Compound  Symmetry  Method  Plasma frequency [eV]
B9C3N8  P-4m2  ML-r²SCAN  3.72